crystal & theory & remark & formation energy per atom (ΔE$_f$) [eV per atom] \\
\hline
amorphous Si$_{0.75}$Ti$_{0.25}$O$_{1.479}$N$_{0.347}$ & ML-r²SCAN & a learned potential made the glass & -2.53 \\
amorphous Y$_{0.59}$Al$_{0.41}$O$_{0.797}$N$_{0.468}$ & ML-r²SCAN & a learned potential made the glass & -2.64 \\